* tetragonal rubidium azide (100)/tetragonal Ba2ZrO4 (001) stack: ML-r2SCAN+rVV10 with HSE06 band edges valence offset (film less substrate) -0.89 eV
* monoclinic PbTi3O7 (100)/cubic aluminum arsenide (110) stack: ML-r2SCAN+rVV10 with HSE06 band edges valence offset (film less substrate) -1.55 eV
* tetragonal strontium molybdate (001)/orthorhombic AgCu2PS4 (010) stack: ML-r2SCAN+rVV10 with HSE06 band edges valence offset (film less substrate) -2.60 eV
* cubic lithium chloride (100)/cubic germanium (110) stack: ML-r2SCAN+rVV10 with HSE06 band edges valence offset (film less substrate) -3.50 eV
* trigonal praseodymium oxysulfide (0001)/orthorhombic barium titanate (100) stack: ML-r2SCAN+rVV10 with HSE06 band edges (remark: 4f levels left out) valence offset (film less substrate) 0.94 eV
* orthorhombic InGaN2 (010) [wurtzite (10-10)]/orthorhombic scandium aluminate (100) stack: ML-r2SCAN+rVV10 with HSE06 band edges valence offset (film less substrate) 2.30 eV
* Immm LiC(011) on Fm-3m SnTe(100): ML-r2SCAN+rVV10 with HSE06 band edges valence offset (film less substrate) -3.14 eV
* hexagonal InGaO3 (11-20)/cubic indium phosphide (100) stack: ML-r2SCAN+rVV10 with HSE06 band edges valence offset (film less substrate) -2.20 eV
* tetragonal cadmium silicon arsenide (110)/cubic germanium (100) stack: ML-r2SCAN+rVV10 with HSE06 band edges valence offset (film less substrate) -0.67 eV
* I-42d CuInSe2(110) on P63/mmc MoTe2(0001), fit 2: ML-r2SCAN+rVV10 with HSE06 band edges valence offset (film less substrate) -0.17 eV
* β-TeO3 (01-12)/cubic silicon (100) stack: ML-r2SCAN+rVV10 with HSE06 band edges valence offset (film less substrate) -2.67 eV
* P63mc AlN(10-10) on P4/ncc Sr3SiO5(110): ML-r2SCAN+rVV10 with HSE06 band edges valence offset (film less substrate) -0.33 eV
* cubic strontium selenide (100)/orthorhombic AgCu2PS4 (010) stack: ML-r2SCAN+rVV10 with HSE06 band edges valence offset (film less substrate) 0.39 eV
* cubic rubidium iodide (100)/tetragonal lanthanum oxyfluoride (101) stack: ML-r2SCAN+rVV10 with HSE06 band edges valence offset (film less substrate) 0.53 eV
* cubic magnesium sulfide (100)/rhombohedral barium hexafluorosilicate (10-10) stack, fit 2: ML-r2SCAN+rVV10 with HSE06 band edges valence offset (film less substrate) 5.09 eV
* zinc-blende zinc telluride (111)B/rhombohedral barium titanate (11-20) stack: ML-r2SCAN+rVV10 with HSE06 band edges valence offset (film less substrate) 2.71 eV
* Cmc21 Ag2GeS3(100) on R-3m RbLuO2(0001): ML-r2SCAN+rVV10 with HSE06 band edges valence offset (film less substrate) -0.95 eV
* cubic xenon (100)/cubic silicon (110) stack: ML-r2SCAN+rVV10 with HSE06 band edges valence offset (film less substrate) -2.94 eV
* tetragonal InGaP2 (100) [zincblende (110)]/trigonal MgBe2N2 (0001) stack: ML-r2SCAN+rVV10 with HSE06 band edges valence offset (film less substrate) 0.61 eV
* P4/nmm LaSF(001) on P63mc MgTe(10-10): ML-r2SCAN+rVV10 with HSE06 band edges valence offset (film less substrate) -1.45 eV
* trigonal tin diselenide (0001)/orthorhombic barium titanate (100) stack: ML-r2SCAN+rVV10 with HSE06 band edges valence offset (film less substrate) 0.44 eV
* hexagonal copper aluminum oxide (10-10)/tetragonal calcium peroxide (001) stack: ML-r2SCAN+rVV10 with HSE06 band edges valence offset (film less substrate) 0.79 eV
* cubic silver bromide (110)/half-Heusler lithium zinc nitride (110) stack: ML-r2SCAN+rVV10 with HSE06 band edges valence offset (film less substrate) -0.71 eV
* trigonal silica (10-10)/tetragonal nickel fluoride (101) stack: ML-r2SCAN+rVV10 with HSE06 band edges valence offset (film less substrate) -0.82 eV
* trigonal lanthanum oxysulfide (01-11)/tetragonal copper gallium diselenide (110) stack: ML-r2SCAN+rVV10 with HSE06 band edges valence offset (film less substrate) -1.53 eV
* hexagonal SrCuAs (0001)/hexagonal molybdenum disulfide (0001) stack: ML-r2SCAN+rVV10 with HSE06 band edges valence offset (film less substrate) 1.27 eV
* triclinic HZO (101) [baddeleyite (-101)]/hexagonal calcium monophosphide (10-10) stack: ML-r2SCAN+rVV10 with HSE06 band edges valence offset (film less substrate) -3.87 eV
* rhombohedral yttrium iodide (0001)/trigonal silica (10-10) stack, fit 4: ML-r2SCAN+rVV10 with HSE06 band edges valence offset (film less substrate) 2.97 eV
* P3121 BeF2(10-10) on Pca21 ZrO2(110): ML-r2SCAN+rVV10 with HSE06 band edges valence offset (film less substrate) -3.22 eV
* perovskite gadolinium orthogallate (110)/cuprite cuprous oxide (111) stack: ML-r2SCAN+rVV10 with HSE06 band edges (remark: 4f levels left out) valence offset (film less substrate) -2.62 eV
* P21/c Ca3WO6(010) on P21/c Ba3As14(010): ML-r2SCAN+rVV10 with HSE06 band edges valence offset (film less substrate) -2.68 eV
* spinel magnesium scandium sulfide (110)/cubic lead sulfide (100) stack: ML-r2SCAN+rVV10 with HSE06 band edges valence offset (film less substrate) -1.85 eV